Estimates for ideal, clean interfaces

- Zr2Ni(110) on top of OsSb2(110): ML-predicted r²SCAN+rVV10 (remark: this method failed a lab check: work of separation) work of separation 3.16 J/m²